Rough figures, taken from calculations and perturbed at random.

According to approximate HSE, the (+2/+3) CTL above the VBM for the (Zr_Al + La_Al) complex in α-aluminum oxide (R-3c) equals about 0.14 eV.
Going by approximate HSE, the (0/+1) CTL above the VBM for the (S_Ge + Ga_Ge) complex in germanium should be 0.49 eV.
We report the approximate r²SCAN (−2/+1) CTL above the VBM for the (V_Y + Ge_Y) complex in cubic yttria (remark: the host may rearrange around Ge_Y–v_Y(+1)) as about 0.49 eV.
Next is the (Hf_Y + Hf_Y) complex in bixbyite yttria, where approximate PBE0 puts the (−1/0) CTL above the VBM at 5.40 eV.
With exchange and correlation described by approximate r²SCAN, the (−3/−2) CTL above the VBM for Cu on Ga's site next to Mg on Ga's site in zinc-blende GaAs (F-43m) is 1.1 eV.
Within the approximate PBE0 approximation, the (+4/+5) CTL above the VBM for N on O's site next to Y on La's site in hexagonal La2O3 (P-3m1) (remark: the host may rearrange around N_O–Y_La(+5); N_O–Y_La(+5) may not be converged; the host may rearrange around N_O–Y_La(+4)) takes the value 1.48 eV.
Question: For C on Al's site next to Ga on Al's site in α-Al2O3 (R-3c) (remark: C_Al–Ga_Al(-4) has rearranged away from the named sites; the host may rearrange around C_Al–Ga_Al(-4); C_Al–Ga_Al(-4) may not be converged; C_Al–Ga_Al(-5) can rearrange into a lower defect; C_Al–Ga_Al(-5) has rearranged away from the named sites; the host may rearrange around C_Al–Ga_Al(-5); some electrons of C_Al–Ga_Al(-5) may be the host's own; C_Al–Ga_Al(-5) may not be converged), what is the (−5/−4) CTL above the VBM in approximate HSE? Answer: about 8.04 eV.
Q: What is the approximate PBE0 (−1/0) CTL above the VBM for N on O's site in beta-Ga2O3 (C2/m)? A: about 3.1 eV.
In approximate PBE0, the (0/+1) CTL above the VBM associated with the (Zr_Y + Al_Y) complex in cubic yttria is 5.3 eV.
If you need the (+1/+2) CTL above the VBM for the (V_In + W_In) complex in IGZO (P2/m, compositionally ordered alloy), approximate PBE0 gives 0.68 eV.
Property: (+1/+2) CTL above the VBM; system: the (C_O + C_O) complex in hafnia (Pca2_1) (remark: a level of C_O–C_O may be missing); approximate PBE0 value: about 4.03 eV.
Approximate PBE0 | the (Be_B + B_N) complex in hexagonal boron nitride | (−2/−1) CTL above the VBM | about 4.45 eV
We consider the (B_Be + B_Be) complex in α-beryllia, for which the approximate r²SCAN (0/+2) CTL above the VBM is 4.9 eV.
Within approximate PBE0, the (+1/+3) CTL above the VBM for a vacancy of O next to interstitial H in rhombohedral LaAlO3 (R-3c) (remark: the atom fills the vacancy) comes to 2.17 eV.
Q: What is the approximate PBE0 (+1/+2) CTL above the VBM for the (N_O + F_O) complex in cubic scandia (Ia-3)? A: 2.20 eV.
Note that the approximate r²SCAN (+1/+2) CTL above the VBM for Nb on Sn's site next to Sb on Sn's site in rutile SnO2 (P42/mnm) is about 2.2 eV.
The (−2/−1) CTL above the VBM that approximate r²SCAN assigns to the (V_In + Hf_In) complex in IGZO (P2/m, compositionally ordered alloy) (remark: Hf_In–v_In can rearrange into a lower defect) is 0.37 eV.
Using approximate r²SCAN, we find that the (−2/+1) CTL above the VBM for As on Te's site next to P on Te's site in zinc-blende CdTe (F-43m) (remark: a lower state of As_Te–P_Te(+1) may be missing) is 0.28 eV.
